Properties predicted by machine learning for known or invented materials (not calculations):

O6SnTa2 in #8 by ML-r2SCAN -> formation energy -2.7 eV/atom